At the ML-r²SCAN with HSE06's shift level, aluminum sodium oxide glass (Na/(Al+Na) = 0.33) (remark: a learned potential made the glass; this method failed a lab check) shows an estimated Tauc-plot optical bandgap of 5.02 eV.